compound, functional, remark, density [g/cm³]
amorphous Sb41Zn32Ge27 oxide, ML-r2SCAN+rVV10, a learned potential made the glass, 5.47